Surrogate-model predictions

Compound, Method, Remark, W_sep [J/m^2]
P6/mmm VB2(10-12) on P42/mnm FeGa3(001), ML-estimated r2SCAN+rVV10, this method failed a lab check: work of separation, 3.51
Pm-3m Ba3SnO(110) on Pnma SrRuO3(010), ML-estimated r2SCAN+rVV10, -, 1.8
NaCl-type TbN(100)/trigonal MgBe2N2(0001) interface, ML-estimated r2SCAN+rVV10, -, 1.13
hexagonal TiB2(10-12)/body-centered cubic Li(100) interface, ML-estimated r2SCAN+rVV10, -, 2.61